crystal & symmetry & method & predicted band gap [eV] \\
\hline
HgAl2Te4 & I-4 & ML-HSE06+D3 & 1.96 \\